Properties predicted by machine learning for known or invented materials:

With ML-r²SCAN, we obtain for amorphous Ni69Hf23Al8 (remark: a learned potential made the glass) a formation energy of -0.36 eV/atom.

Calculations on SiHfTiOx glass (Si:Hf:Ti = 74:16:10) with ML-r2SCAN+rVV10 (remark: a learned potential made the glass) yield a formation energy of -3.11 eV/atom.

With ML-r2SCAN+rVV10, we obtain for Se0.39Te0.34Al0.23Mg0.04 glass (remark: a learned potential made the glass) a formation energy of -0.45 eV/atom.

Calculations on Se0.29Ge0.27Si0.26Ag0.18 glass with ML-r2SCAN+rVV10 (remark: a learned potential made the glass) yield a formation energy of 0.02 eV/atom.